Estimates for ideal, clean interfaces

ML-predicted r2SCAN+rVV10 predicts that SnO2(100) (P4_2/mnm) covered by AlInP2(112) (P-4m2) [zincblende (110)] has a work of separation W_sep of 1.3 J/m^2.
ML-predicted r2SCAN+rVV10 predicts that Pm-3m RbMnF3(100) on I-42m Cu2CdGeSe4(001) has a work of separation W_sep of 0.5 J/m^2.
ML-predicted r2SCAN+rVV10 predicts that Sn(100) on Mo2N(001) (anti-anatase structure) (remark: this method has passed no lab check, and failed one on pairs that react) has a work of separation W_sep of 2.1 J/m^2.
ML-predicted r2SCAN+rVV10 gives Ni3S2(10-11) (R32) covered by ZrSiS(001) (P4/nmm) a work of separation W_sep of 0.7 J/m^2.